orthorhombic MoP2 (010)/tetragonal Rb2HgO2 (001) by ML-r2SCAN+rVV10 with HSE06 band edges (remark: this method failed a lab check) => Schottky barrier height for electrons 2.6 eV
CuAl2-type FeSn2 (110)/orthorhombic BiTaO4 (010) by ML-r2SCAN+rVV10 with HSE06 band edges (remark: this method failed a lab check) => Schottky barrier height for electrons 1.6 eV
orthorhombic TaNi3 (010)/monoclinic ScTaO4 (110) by ML-r2SCAN+rVV10 with HSE06 band edges (remark: this method failed a lab check) => Schottky barrier height for electrons 1.5 eV
Fm-3m LaMg3(100) on I4122 CdAs2(100) by ML-r2SCAN+rVV10 with HSE06 band edges (remark: this method failed a lab check) => Schottky barrier height for electrons 0.0 eV
hexagonal Hf (10-10)/rhombohedral AlF3 (10-11) by ML-r2SCAN+rVV10 with HSE06 band edges (remark: this method failed a lab check) => Schottky barrier height for electrons 2.8 eV
Fm-3m Pt(110) on Fd-3m Co3O4(110) by ML-r2SCAN+rVV10 with HSE06 band edges (remark: this method failed a lab check) => Schottky barrier height for electrons 1.6 eV
I4/mmm WSi2(001) on Fd-3m La2Zr2O7(110) by ML-r2SCAN+rVV10 with HSE06 band edges (remark: this method failed a lab check) => Schottky barrier height for electrons 1.8 eV
rhombohedral HgIn (10-14)/tetragonal AgIn5Se8 (001) by ML-r2SCAN+rVV10 with HSE06 band edges (remark: this method failed a lab check) => Schottky barrier height for electrons -0.3 eV
P-6m2 MoC(10-11) on R-3m RbLaSe2(10-14) by ML-r2SCAN+rVV10 with HSE06 band edges (remark: this method failed a lab check) => Schottky barrier height for electrons 0.7 eV
CrSi2-type NbGe2 (0001)/trigonal GaAsO4 (0001) by ML-r2SCAN+rVV10 with HSE06 band edges (remark: this method failed a lab check) => Schottky barrier height for electrons 1.1 eV
Fm-3m Rh(100) on P2/c ScTaO4(010) by ML-r2SCAN+rVV10 with HSE06 band edges (remark: this method failed a lab check) => Schottky barrier height for electrons 2.0 eV
tetragonal TiAl (101)/tetragonal ZnGa2Te4 (100) by ML-r2SCAN+rVV10 with HSE06 band edges (remark: this method failed a lab check) => Schottky barrier height for electrons 1.0 eV
cubic HfN (100)/orthorhombic perovskite GdGaO3 (100) by ML-r2SCAN+rVV10 with HSE06 band edges (remark: this method failed a lab check; 4f levels left out) => Schottky barrier height for electrons 1.3 eV
α-W (110)/rhombohedral LaCuO2 (01-12) by ML-r2SCAN+rVV10 with HSE06 band edges (remark: this method failed a lab check) => Schottky barrier height for electrons 1.4 eV
L12 TmIn3 (111)/hexagonal SrTa4O11 (10-12) by ML-r2SCAN+rVV10 with HSE06 band edges (remark: this method failed a lab check; 4f levels left out) => Schottky barrier height for electrons 0.8 eV
cubic YPd3 (110)/tetragonal Ga2AsP (100) [zincblende (110)] by ML-r2SCAN+rVV10 with HSE06 band edges (remark: this method failed a lab check) => Schottky barrier height for electrons 1.2 eV